Learned estimates of DFT results for real and hypothetical materials (not first-principles results):

Al0.08Ge0.21Te0.32S0.39 glass by ML-r2SCAN+D3 (remark: a learned potential made the glass) -> ΔEf -0.3 eV/atom
InPO4(010) (Cmcm) covered by FeRh(100) (Pm-3m) by ML-r2SCAN+rVV10 (remark: this method failed a lab check) -> ideal work of separation (W_sep) 1.7 J/m²
amorphous Si66Ni10Ta14P10 by ML-r2SCAN (remark: a learned potential made the glass) -> density (d) 5.9 g/cm^3
CaAcCo2O6 in P4/mmm by ML-r2SCAN+U -> estimated bandgap 0.0 eV
Si0.58C0.4O0.02 glass (mass density 2.719 g cm⁻³) by ML-r2SCAN+rVV10 (remark: a learned potential made the glass) -> elastic modulus 231 GPa
La0.59Te0.08Se0.16S0.17 glass by ML-r2SCAN with HSE06's shift (remark: a learned potential made the glass; this method failed a lab check) -> estimated Tauc-plot optical bandgap 2.5 eV
Tl(0001)/LaInO3(001) by ML-r2SCAN+rVV10 (remark: this method failed a lab check) -> separation work 0.7 J/m²
CaFeO2 in P-421m by ML-r2SCAN -> high-frequency dielectric constant ε∞ 5.0
HfSiS/1L Bi2Se3 by ML-r2SCAN+rVV10 -> work per unit area to rigidly separate the interface 0.3 J/m²
Cu host with As solute at T = 500 K by ML-r2SCAN -> free energy of grain boundary segregation -0.6 eV
Fm-3m NaBr(100) on P42/mnm SnO2(101) by ML-r2SCAN+rVV10 with HSE06 band edges -> valence-band edge of NaBr above that of SnO2 0.5 eV
Ba0.5Sr0.5Sn0.5Ti0.5O3–SrSn0.75Ti0.25O3 heterointerface grown on PbSnO3(001) by an ML model of a dielectric-dependent hybrid with spin–orbit coupling (remark: this method failed a lab check) -> valence-band edge of Ba0.5Sr0.5Sn0.5Ti0.5O3 above that of SrSn0.75Ti0.25O3 0.1 eV